Inset: rhombohedral K$_2$Ba$_2$C$_3$O$_9$ [R3]; ML-estimated elastic modulus E = 39.7 GPa.
The ML-estimated Young modulus of TlFe$_3$O$_6$ is of order 156 GPa.